compound; space group; theory; hole density of states mass [m_e]
Rb2SrCd2Se4; C2/m; ML-r²SCAN+rVV10; 2.2
RbAgMo2F10; I-4, tetragonal; ML-r²SCAN; 14
Sr3Mg2RhO9; C2, monoclinic; ML-r²SCAN+U; 6
Sr2MgWO6; P21/c; ML-r²SCAN; 8